Values estimated by a neural network for known or invented materials.

1. Co(0001) deposited on Mo2C(110): ML-r2SCAN+rVV10 (remark: this method failed a lab check) reversible work per unit area to separate the interface into two free surfaces 4.1 J m-2
2. Ga(010) on MoSi-ended Mo5Si3(110) (W5Si3 structure): ML-r2SCAN+rVV10 (remark: this method failed a lab check) reversible work per unit area to separate the interface into two free surfaces 3.0 J m-2
3. Cu(001) deposited on LaPO4(001): ML-r2SCAN+rVV10 (remark: this method failed a lab check) reversible work per unit area to separate the interface into two free surfaces 0.8 J m-2
4. Li(110) deposited on CaMoO4(001): ML-r2SCAN+rVV10 (remark: this method failed a lab check) reversible work per unit area to separate the interface into two free surfaces 1.3 J m-2
5. Ir(111) on VC(110) (rock salt structure): ML-r2SCAN+rVV10 (remark: this method failed a lab check) reversible work per unit area to separate the interface into two free surfaces 5.2 J m-2
6. Pd(001) deposited on NaCl(110): ML-r2SCAN+rVV10 (remark: this method failed a lab check) reversible work per unit area to separate the interface into two free surfaces 0.7 J m-2
7. W(110) deposited on SnO2(101): ML-r2SCAN+rVV10 (remark: this method failed a lab check) reversible work per unit area to separate the interface into two free surfaces 3.7 J m-2
8. La(001) on ZrO2(111) (baddeleyite structure): ML-r2SCAN+rVV10 (remark: this method failed a lab check) reversible work per unit area to separate the interface into two free surfaces 1.6 J m-2
9. Pt(111) deposited on ReO3(110): ML-r2SCAN+rVV10 (remark: this method failed a lab check) reversible work per unit area to separate the interface into two free surfaces 0.6 J m-2
10. Y(0001) deposited on TaSi2(10−11): ML-r2SCAN+rVV10 (remark: this method failed a lab check) reversible work per unit area to separate the interface into two free surfaces 3.3 J m-2
11. Nb(110) deposited on KBr(001): ML-r2SCAN+rVV10 (remark: this method failed a lab check) reversible work per unit area to separate the interface into two free surfaces 0.4 J m-2
12. Pt3Sn(111) deposited on SrHfO3(001): ML-r2SCAN+rVV10 (remark: this method failed a lab check) reversible work per unit area to separate the interface into two free surfaces 1.2 J m-2
13. Tl(0001) deposited on baddeleyite-structured HfO2(001): ML-r2SCAN+rVV10 (remark: this method failed a lab check) reversible work per unit area to separate the interface into two free surfaces 0.5 J m-2
14. Os(0001) on Sr-ended SrVO3(001) (cubic perovskite structure): ML-r2SCAN+rVV10 (remark: this method failed a lab check) reversible work per unit area to separate the interface into two free surfaces 1.2 J m-2
15. Al3Sc(111) on WO3(−101) (monoclinic tungsten trioxide structure): ML-r2SCAN+rVV10 (remark: this method failed a lab check) reversible work per unit area to separate the interface into two free surfaces 1.5 J m-2
16. Sr(001) deposited on HfC(001): ML-r2SCAN+rVV10 (remark: this method failed a lab check) reversible work per unit area to separate the interface into two free surfaces 1.1 J m-2
17. Pt(111) deposited on Ti-terminated CaTiO3(010): ML-r2SCAN+rVV10 (remark: this method failed a lab check) reversible work per unit area to separate the interface into two free surfaces 1.3 J m-2
18. CuPd(110) deposited on YF3(111): ML-r2SCAN+rVV10 (remark: this method failed a lab check) reversible work per unit area to separate the interface into two free surfaces 0.6 J m-2
19. Ir(111) on Mo2N(100) (anti-anatase structure): ML-r2SCAN+rVV10 (remark: this method failed a lab check) reversible work per unit area to separate the interface into two free surfaces 4.4 J m-2
20. Al(001) deposited on Sc-terminated ScB2(11−21): ML-r2SCAN+rVV10 (remark: this method failed a lab check) reversible work per unit area to separate the interface into two free surfaces 2.1 J m-2
21. Cr(110) on HfSi(210) (FeB structure): ML-r2SCAN+rVV10 (remark: this method failed a lab check) reversible work per unit area to separate the interface into two free surfaces 3.6 J m-2
22. Zn(0001) on GeO2(110) (rutile structure): ML-r2SCAN+rVV10 (remark: this method failed a lab check) reversible work per unit area to separate the interface into two free surfaces 0.8 J m-2
23. Ir(001) deposited on NbO(110): ML-r2SCAN+rVV10 (remark: this method failed a lab check) reversible work per unit area to separate the interface into two free surfaces 4.5 J m-2
24. Ce(001) deposited on C49-structured TiSi2(010): ML-r2SCAN+rVV10 (remark: this method failed a lab check) reversible work per unit area to separate the interface into two free surfaces 3.0 J m-2